Surrogate-model predictions

formula; functional; remark; work of separation [J/m^2]
NdCd(111) [Pm-3m] on top of HfO2(111) [Fm-3m]; ML-estimated r2SCAN+rVV10; this method failed a lab check: work of separation; 1.27
NdZn(110) [Pm-3m] on top of BaCeO3(001) [Pnma]; ML-estimated r2SCAN+rVV10; this method failed a lab check: work of separation; 1.93
LaZn(100) [Pm-3m] on top of W(111) [Pm-3n]; ML-estimated r2SCAN+rVV10; -; 4.08
FeNi(101) [P4/mmm] on top of Al(111) [Fm-3m]; ML-estimated r2SCAN+rVV10; -; 3.58